Approximate values from a learned model for real and hypothetical materials (not first-principles results).

Calculations on amorphous Si27Ge6Te67 with ML-r2SCAN+rVV10 (remark: a learned potential made the glass) yield a Young's modulus of elasticity of 17.1 GPa. Calculations on a-(SiO₂)₀.₇₇₂(WO₃)₀.₁₆₉(Al₂O₃)₀.₀₅₈ with ML-r2SCAN+rVV10 (remark: a learned potential made the glass) yield a Young's modulus of elasticity of 56 GPa. With ML-r2SCAN+rVV10, we obtain for a-Zr₀.₇₁Si₀.₂₉O₁.₁₅N₀.₅₆₇ (remark: a learned potential made the glass) a Young's modulus of elasticity of 137 GPa. With ML-r2SCAN+rVV10, we obtain for a-Si₀.₉₆Ca₀.₀₄O₀.₃₅₆N₁.₀₆₉ (remark: a learned potential made the glass) a Young's modulus of elasticity of 206 GPa. With ML-r2SCAN+rVV10, we obtain for a-Ge₇Te₇₈Se₁₅ (at.%) (remark: a learned potential made the glass) a Young's modulus of elasticity of 18.2 GPa. With ML-r2SCAN+rVV10, we obtain for amorphous Zn41Si36B23 oxide (remark: a learned potential made the glass) a Young's modulus of elasticity of 63 GPa. With ML-r2SCAN+rVV10, we obtain for a-Ge₄₈As₂₉P₃Te₂₀ (at.%) (remark: a learned potential made the glass) a Young's modulus of elasticity of 42.3 GPa. Calculations on amorphous Al70Sc30 oxynitride with 43% N with ML-r2SCAN+rVV10 (remark: a learned potential made the glass) yield a Young's modulus of elasticity of 169 GPa. Calculations on amorphous Al61Ta19Te11Si9 oxide with ML-r2SCAN+rVV10 (remark: a learned potential made the glass) yield a Young's modulus of elasticity of 112 GPa. Calculations on amorphous Ni₆₈Co₃₂ alloy (at.%) with ML-r²SCAN (remark: a learned potential made the glass; the modulus is about 15% above a fully relaxed glass's) yield a Young's modulus of elasticity of 139 GPa. Calculations on amorphous S76B13Al11 oxide with ML-r2SCAN+rVV10 (remark: a learned potential made the glass) yield a Young's modulus of elasticity of 42.8 GPa. With ML-r2SCAN+rVV10, we obtain for a-Ge₂₁Sb₁₁Se₆₈ (at.%) (remark: a learned potential made the glass) a Young's modulus of elasticity of 15.2 GPa. With ML-r2SCAN+rVV10, we obtain for a-In₂₆As₂₃Se₅₁ (at.%) (remark: a learned potential made the glass) a Young's modulus of elasticity of 28.3 GPa. Calculations on a-(Ta₂O₅)₀.₈₃₅(ZrO₂)₀.₁₆₅ with ML-r2SCAN+rVV10 (remark: a learned potential made the glass) yield a Young's modulus of elasticity of 95 GPa. Calculations on a-(Ta₂O₅)₀.₂₄₆(TiO₂)₀.₄₂(Nb₂O₅)₀.₂₀₃(BaO)₀.₁₃ with ML-r2SCAN+rVV10 (remark: a learned potential made the glass) yield a Young's modulus of elasticity of 84 GPa. With ML-r2SCAN+rVV10, we obtain for a-(ZnO)₀.₈₈₉(Ga₂O₃)₀.₀₇₈(Al₂O₃)₀.₀₃₃ (remark: a learned potential made the glass) a Young's modulus of elasticity of 91 GPa.